Machine-learning estimates, not calculations

According to estimated HSE06, Cd on Ga's site next to interstitial Cl in β-Ga2O3 (C2/m) (remark: shallow levels aren't counted) has an E(2+/+) - E_VBM of 0.34 eV.
According to ML-estimated HSE06, a silicon atom occupying an antimony lattice site neighboring a lithium atom occupying a gallium lattice site (Si(Sb)–Li(Ga)) in gallium(III) antimonide-I (remark: shallow levels aren't counted) has an E(-/2-) - E_VBM of 0.14 eV.
According to surrogate HSE06, interstitial fluorine neighboring a beryllium atom occupying a hafnium lattice site (F(i)–Be(Hf)) in ordered Hf0.5Zr0.5O2 (Pc) (an ordered alloy) (remark: shallow levels aren't counted) has an E(-/3-) - E_VBM of 2.01 eV.
According to estimated HSE06, a manganese atom occupying an aluminum lattice site neighboring a boron atom occupying an aluminum lattice site (Mn(Al)–B(Al)) in wurtzite aluminium nitride (remark: shallow levels aren't counted) has an E(+/0) - E_VBM of 1.39 eV.
At the estimated HSE06 level, interstitial chlorine neighboring a hafnium atom occupying an aluminum lattice site (Cl(i)–Hf(Al)) in zinc-blende aluminium arsenide (remark: shallow levels aren't counted) shows an E(2+/0) - E_VBM of 0.79 eV.
According to ML-estimated HSE06, a silicon vacancy defect neighboring a tantalum atom occupying a silicon lattice site (Vac(Si)–Ta(Si)) in beta-trisilicon tetranitride (P6_3/m) (remark: shallow levels aren't counted) has an E(+/0) - E_VBM of 0.26 eV.
According to ML-HSE06, interstitial nickel neighboring a calcium atom occupying a silicon lattice site (Ni(i)–Ca(Si)) in disilicon dinitride oxide (Si2N2O) (Cmc2_1) (remark: shallow levels aren't counted) has an E(0/-) - E_VBM of 2.09 eV.
At the ML-predicted HSE06 level, an oxygen self-interstitial neighboring a carbon atom occupying an oxygen lattice site (O(i)–C(O)) in alpha-aluminum(III) oxide (remark: shallow levels aren't counted) shows an E(-/2-) - E_VBM of 5.37 eV.
According to ML-estimated HSE06, interstitial manganese neighboring nitrogen on a lattice site (Mn(i)–N(Si)) in diamond cubic elemental silicon (remark: shallow levels aren't counted) has an E(+/0) - E_VBM of 0.54 eV.
According to ML-predicted HSE06, interstitial sodium neighboring a hafnium atom occupying a lanthanum lattice site (Na(i)–Hf(La)) in hexagonal lanthanum sesquioxide (P-3m1) (remark: shallow levels aren't counted) has an E(2+/0) - E_VBM of 4.78 eV.
At the surrogate HSE06 level, a magnesium atom occupying an indium lattice site neighboring a boron atom occupying an indium lattice site (Mg(In)–B(In)) in indium gallium zinc oxide (InGaZnO4) (P2/m) (an ordered alloy) (remark: shallow levels aren't counted) shows an E(2+/+) - E_VBM of 0.04 eV.
At the ML-HSE06 level, interstitial manganese neighboring a silicon vacancy defect (Mn(i)–Vac(Si)) in 4H-carborundum (P6_3mc) (remark: shallow levels aren't counted) shows an E(+/0) - E_VBM of 1.04 eV.
At the surrogate HSE06 level, interstitial manganese neighboring a sulfur atom occupying an arsenic lattice site (Mn(i)–S(As)) in zinc-blende gallium monoarsenide (remark: shallow levels aren't counted) shows an E(2+/+) - E_VBM of 0.48 eV.
According to ML-predicted HSE06, interstitial carbon neighboring indium on a lattice site (C(i)–In(Ge)) in α-germanium (remark: shallow levels aren't counted) has an E(0/-) - E_VBM of 0.46 eV.
According to estimated HSE06, a gallium atom occupying a nitrogen lattice site neighboring a gallium atom occupying a boron lattice site (Ga(N)–Ga(B)) in boron nitride (BN) (F-43m) (remark: shallow levels aren't counted) has an E(2+/+) - E_VBM of 1.11 eV.
At the surrogate HSE06 level, a hafnium vacancy defect neighboring a rhenium atom occupying a hafnium lattice site (Vac(Hf)–Re(Hf)) in o-hafnium(IV) oxide (Pca2_1) (remark: shallow levels aren't counted) shows an E(6-/7-) - E_VBM of 5.6 eV.